compound, theory, barrier height ΦBn [eV]
Ni(001) on top of Li2O(110) (antifluorite structure), ML-r²SCAN+rVV10 with HSE06 band edges, 3.47
Cd(0001) on top of YAlO3(001) (orthorhombic perovskite structure), ML-r²SCAN+rVV10 with HSE06 band edges, 3.31